Compound & Space group & System & Functional & Result \\
\hline
Zr2CSn & R3m, rhombohedral & - & ML-r²SCAN & Im ε_inter at ħω = 1 eV 22 \\
Y2V3O8 & P-1, triclinic & (001) face & ML-r2SCAN+U & occupied surface-state energy referenced to the valence band top 0.20 eV \\
HCl & Ibam & - & ML-r2SCAN+rVV10 & lattice vibrational free energy at 600 K -20 meV/atom \\
CoZnAsF & P4/nmm, tetragonal & - & ML-r2SCAN+rVV10 & spin polarization ratio at the Fermi energy (absolute value) 2 % \\